Approximate values from a learned model for known or invented materials (not calculations)

ML-r²SCAN+rVV10 predicts that LaPd2Sb2 in P4/nmm has a Drude plasma energy ħΩ_p of 3.80 eV. ML-r²SCAN+rVV10 with HSE06 band edges predicts that Pt (111)/BaO-ended BaTiO3 (001) has a Schottky barrier to the conduction band of 2.60 eV. ML-r²SCAN on a learned potential's paths gives interstitial arsenic diffusion in BaPt4As12 in Im-3 (path: the easiest) a diffusion energy barrier of 0.57 eV. ML-r²SCAN+rVV10 with HSE06 band edges gives Nb (100) on an InAs (111)A substrate (remark: this method failed a lab check) a Schottky barrier to the conduction band of -0.18 eV. ML-r²SCAN predicts that the Ru_Mn + Mn_Ru antisite pair in Ca2YMn2Ru4 in Pmm2 (charge: 0) has an energy cost of swapping two nearby atoms of 0.03 eV. ML-r²SCAN gives Cs2AgCd in Cmcm a shear modulus of elasticity of 4.37 GPa. an ML model of a learned potential predicts that amorphous Mg71Si19Ta5Al5 oxide has a mass density (ρ) of 3.32 g cm⁻³. ML-r²SCAN+rVV10 with HSE06 band edges gives Cu3Au (111)/Li-ended LiAlO2 (101) a Schottky barrier to the conduction band of 3.03 eV.